Surrogate-model predictions for known or invented materials

[ML-DFT (r2SCAN)] Ni3Sc on top of amorphous Al2O3 (remark: a learned potential made the glass): unrelaxed work of separation = 2.64 J/m²
[ML-r²SCAN+U] barium manganese molybdenum fluoride (BaMnMo2F12) [C2/c, #15]: bulk modulus = 35.8 GPa